Values estimated by a neural network (not first-principles results).

[ML-r2SCAN] Cu(Au) alloy at 400 K: Gibbs free energy of grain boundary segregation = -0.34 eV
[ML-r2SCAN] LaNi/a-SiO2 (remark: a learned potential made the glass): ideal work of separation with unrelaxed surfaces = 2.19 J/m²
[ML-r2SCAN+rVV10] Gd3SbTe2 (I-4): formation enthalpy = -1.50 eV/atom
[ML-r2SCAN] Mo(Tl) alloy at 650 K: Gibbs free energy of grain boundary segregation = -1.35 eV